crystal & symmetry & system & functional & remark & result \\
\hline
O9P2Sr4 & P-3c1 & - & ML-r²SCAN & - & electron effective mass 0.49 m_e \\
Ca5OSn3 & I4/mcm & (100)-oriented surface & ML-r²SCAN & - & surface energy 0.69 J/m2 \\
Ra4SnAs4 & P42/nmc & (100) surface, from the bulk band edges & ML-r²SCAN & - & ionization potential 3.04 eV \\
Ag4Ba2SnZn3 & P-4m2 & - & ML-r²SCAN & - & bulk modulus 52 GPa \\
Ce5Ga3 & I4/mcm & (102)-oriented surface & ML-r²SCAN & - & adsorption energy of H by r2SCAN -0.97 eV \\
cubic SrS(100)/monoclinic BiVO4(010) interface & - & - & ML-r2SCAN+rVV10 with HSE06 band edges & - & valence offset (film less substrate) 1.52 eV \\
AgAsFr2I6 & Fm-3m & - & ML-r2SCAN+rVV10 & - & formation energy -0.84 eV/atom \\
B2O4Zn & R-3 & - & ML-r²SCAN & - & mean lattice thermal conductivity with one isotope of each element at 300 K by the Boltzmann equation in r2SCAN 18.6 W/(m K) \\
Ba15CdCu8O48W8 & P-4m2 & - & ML-r2SCAN+U & - & shear modulus 65 GPa \\
amorphous Ti66Y28Ta6 oxide & - & - & ML-r2SCAN+rVV10 & a learned potential made the glass & density 4.68 g/cm³ \\
Na4F3I & Pm-3m & - & ML-r2SCAN+rVV10 & - & electron effective mass 0.40 m_e \\
Nb3O2 & P4/mmm & - & ML-r²SCAN & - & shear modulus 105 GPa \\
amorphous InGeSi (atomic ratio In:Ge:Si = 38:22:40) & - & - & ML-r2SCAN+rVV10 & a learned potential made the glass & density 5.37 g/cm³ \\
Er2MgGa & P4/mmm & (201) surface & ML-RPBE & - & adsorption energy of H by RPBE -0.80 eV \\
CuGe12La4Ni & Amm2 & - & ML-r²SCAN & - & plasma frequency 3.32 eV \\
Al3GaMgSe7 & R-3 & - & ML-r²SCAN & - & bulk modulus 32.6 GPa \\